| formula | method | remark | ΔEf [eV atom⁻¹] |
|---|---|---|---|
| non-crystalline SiTeSe (atomic ratio Si:Te:Se = 3:25:72) | ML-r2SCAN+rVV10 | a learned potential made the glass | 0.07 |
| non-crystalline HfBCN (atomic ratio Hf:B:C:N = 57:30:8:5, 2.042 g/cc) | ML-r2SCAN+rVV10 | a learned potential made the glass | -0.49 |
| amorphous Sc44Fe28Ti28 oxide | ML-r2SCAN+rVV10 | a learned potential made the glass | -3.24 |
| non-crystalline Si–P–Mg–O (23.9 at.% Si, 5.7 at.% P, 4 at.% Mg and 66.3 at.% O) | ML-r2SCAN+rVV10 | a learned potential made the glass | -2.85 |
| non-crystalline Hf–Al–Ta–O (17.2 at.% Hf, 14 at.% Al, 3.9 at.% Ta and 65 at.% O) | ML-r2SCAN+rVV10 | a learned potential made the glass | -3.46 |
| a-WCoSiB (atomic ratio W:Co:Si:B = 43:19:22:16) | ML-DFT-r2SCAN | a learned potential made the glass | 0.02 |
| non-crystalline ZrSi (atomic ratio Zr:Si = 48:52) | ML-DFT-r2SCAN | a learned potential made the glass | -0.64 |
| amorphous Co58Si35Al7 oxide | ML-r2SCAN+rVV10 | a learned potential made the glass | -2.35 |
| non-crystalline In–Mg–Zn–O (21 at.% In, 12.1 at.% Mg, 11.6 at.% Zn and 55.3 at.% O) | ML-r2SCAN+rVV10 | a learned potential made the glass | -1.97 |
| amorphous Ta69Sr31 oxide | ML-r2SCAN+rVV10 | a learned potential made the glass | -3.17 |
| non-crystalline Ta–Te–Ti–Nb–O (14.2 at.% Ta, 6.7 at.% Te, 5.5 at.% Ti, 3.9 at.% Nb and 69.7 at.% O) | ML-r2SCAN+rVV10 | a learned potential made the glass | -2.66 |
| non-crystalline Nb–Si–Hf–O–N (15.1 at.% Nb, 13.1 at.% Si, 4.6 at.% Hf, 55.1 at.% O and 12.1 at.% N) | ML-r2SCAN+rVV10 | a learned potential made the glass | -2.66 |